Machine-learning estimates, not calculations

{"compound": "P63/mmc Ti (0001) grown on R-3m RbLuSe2 (10-14)", "method": "ML-predicted r2SCAN+rVV10", "remark": "this method failed a lab check: work of separation", "work of separation [J/m²]": 1.29}
{"compound": "Pbam Pb3O4(100) on Fm-3m CaF2(110)", "method": "ML-predicted r2SCAN+rVV10", "work of separation [J/m²]": 0.67}
{"compound": "I4/mmm NbGa3 (001) grown on Im-3m Nb (100)", "method": "ML-predicted r2SCAN+rVV10", "work of separation [J/m²]": 3.54}
{"compound": "Pm-3m LaMg (110) grown on Fm-3m Li2S (110)", "method": "ML-predicted r2SCAN+rVV10", "remark": "this method failed a lab check: work of separation", "work of separation [J/m²]": 1}